At the ML-r2SCAN+rVV10 level, Mg12Cd9Te4S17 (C2/c) shows an isotope-pure κph at T = 300 K, averaged over directions (BTE, r2SCAN) of 2.70 W/(m·K).

At the ML-r2SCAN+rVV10 with HSE06 band edges level, pyroxene-type BiGaO3 (001)/rhombohedral SnSb2Te4 (0001) shows a hole barrier from BiGaO3 into SnSb2Te4 of -2.28 eV.

According to ML-r2SCAN+rVV10 with HSE06 band edges, Al (111) deposited on MgF2 (101) has a Schottky barrier Φn of 2.48 eV.

According to ML-HSE, Ta on Pr's site in PrTaO4 (C2/c) (remark: further charges may be stable; 4f levels left out) has an acceptor level (−1/0) above Ev of 5.13 eV.

According to ML-r2SCAN with HSE06 band edges, α-FeSi2 on GaN(000-1) (remark: this method failed a lab check) has a Schottky barrier Φn of -0.17 eV.

According to ML-r2SCAN+rVV10, P2Te (C2/m) has a plasma energy ħω_p of 4.48 eV.

According to ML-r²SCAN, a dilute Ag solute in La (P63/mmc) has a solution energy E_sol (elemental solute reference) of -0.03 eV.

At the ML-r2SCAN+rVV10 level, the CaZnTeS (11-20) surface (R3m) shows a specific surface energy of 0.50 J m-2.

At the ML-r²SCAN level, Sr3Zr4SnO13 (P-3m1) shows a total (electronic + ionic) dielectric constant of 24.7.

According to ML-r2SCAN+rVV10 with HSE06 band edges, monoclinic LaVO4 (001)/cubic CdTe (110) has a hole barrier from LaVO4 into CdTe of -3.36 eV.

According to ML-HSE, amorphous Si64Sc36 oxide (remark: a learned potential made the glass) has an estimated band gap Eg including band-tail states of 5.61 eV.

At the ML-r2SCAN+rVV10 level, Nb7C3N6 (P-31m) shows an estimated band gap Eg of 0.00 eV.

According to ML-r²SCAN, a-YAl (atomic ratio Y:Al = 83:17, 2.255 g/cc) (remark: a learned potential made the glass) has a low-frequency dielectric constant of 16.0.

At the ML-r²SCAN level, a stack with a mixed oxide of beryllium (75%) and thallium (25%) between amorphous SiO2 and amorphous HfO2 (remark: a learned potential made the glass; this method failed a lab check; the HfO2 is largely crystalline) shows a threshold-voltage change (ΔVTH) of -0.296 V.

At the ML-r²SCAN level, dilute-limit Mg incorporation in manganese metal (I-43m) shows a solution energy E_sol (elemental solute reference) of 0.16 eV.

According to an ML model of a dielectric-dependent hybrid+SOC, NaSbO3/PbTixGe1−xO3 (x = 0.75) grown on NaNbO3(001) (remark: this method failed a lab check) has a hole barrier from NaSbO3 into PbTi0.75Ge0.25O3 of -2.05 eV.

According to ML-r²SCAN, a stack with a mixed oxide of terbium (75%) and indium (25%) between amorphous SiO2 and amorphous HfO2 (remark: a learned potential made the glass; this method failed a lab check; the HfO2 is largely crystalline) has a threshold-voltage change (ΔVTH) of -0.342 V.

According to ML-r2SCAN and HSE06, Sr2In(BO3)2 (C2/m) has a total (electronic + ionic) dielectric constant of 11.8.

According to ML-r2SCAN with HSE06 band edges, TiCu2Al on 6H-SiC(000-1) (remark: this method failed a lab check) has a Schottky barrier Φn of 1.37 eV.

According to ML-r²SCAN, Cs2CdGeTe4 (C2/c) has a total (electronic + ionic) dielectric constant of 10.6.

According to ML-r2SCAN+rVV10 with HSE06 band edges, a tetragonal NbP (001) contact on InSe (0001) [P63/mmc] (remark: this method failed a lab check) has a Schottky barrier Φn of 0.57 eV.

At the ML-r²SCAN level, Au3Zn2Ga2 (C2/m) shows a plasma energy ħω_p of 6.94 eV.

According to ML-r2SCAN+rVV10, the (212) surface of CaMgBi4Pt2 (P2/m) has a specific surface energy of 0.66 J m-2.

According to ML-r2SCAN+rVV10 with HSE06 band edges, zinc-blende BeTe (110)/tetragonal GeO2 (100) has a hole barrier from BeTe into GeO2 of 3.56 eV.